Surrogate-model predictions

When Si on N's site next to interstitial Be in beta-Si3N4 [P63/m] is calculated with surrogate HSE, the binding energy (positive if they attract) (Si_N(-1) + Be_i(0) → Si_N–Be_i(-1)) is 0.99 eV.

We ran estimated HSE on S on O's site next to Si on O's site in alpha-quartz SiO2 [P3221] and found that its binding energy (positive if they attract) (Fermi level at mid-gap) is 1.07 eV.

When a pair made of the Li interstitial and the vanadium interstitial in germanium is calculated with estimated HSE, the binding energy (positive if they attract) (Li_i(+1) + vanadium_i(0) → Li_i–vanadium_i(+1)) is 0.38 eV.

When a P–vacancy defect pair (P_{C}–V_{C}) in 4H-silicon carbide [P6_3mc] is calculated with estimated HSE (remark: shallow levels aren't counted), the transition level above valence band (0/-1) is 2.23 eV.

When a Lu–Mg defect pair (Lu_{Hf}–Mg_{Hf}) in hafnia [Pca2_1] is calculated with surrogate HSE (remark: shallow levels aren't counted), the transition level below conduction band (+1/0) is 5.45 eV.

We ran estimated HSE on vacancy-assisted diffusion of substitutional La on B sites in zinc-blende boron arsenide [F-43m] (q=-1) and found that its migration barrier is 3.96 eV.

We ran ML-r²SCAN on W migration by the interstitial mechanism in BeO [P63mc] (wurtzite, charge +2) and found that its migration barrier is 2.26 eV.

When a C–Te defect pair (C_{O}–Te_{O}) in zinc oxide is calculated with estimated HSE, the binding energy (positive if they attract) (C_O(-1) + Te_O(0) → C_O–Te_O(-1)) is 0.53 eV.

We ran ML-HSE on a Fe–N defect pair (Fe_{Al}–N_{O}) in rhombohedral LAO [R-3c] and found that its binding energy (positive if they attract) (Fe_Al(0) + N_O(0) → Fe_Al–N_O(0)) is 0.44 eV.

We ran ML-HSE on a Br–Ta defect pair (Br_{O}–Ta_{Zn}) in IGZO [P2/m] (chemically ordered alloy) (remark: shallow levels aren't counted) and found that its transition level above valence band (+4/+3) is 2.07 eV.

When a Ga–N defect pair (Ga_{La}–N_{O}) in hexagonal lanthana [P-3m1] is calculated with ML-predicted HSE (remark: shallow levels aren't counted), the transition level above valence band (+2/-1) is 2.27 eV.

When a Sc–Y defect pair (Sc_{Mo}–Y_{Mo}) in molybdenite (molybdenum disulphide) [P6_3/mmc] is calculated with surrogate HSE, the binding energy (positive if they attract) (Sc_Mo(-2) + Y_Mo(-1) → Sc_Mo–Y_Mo(-3)) is -0.66 eV.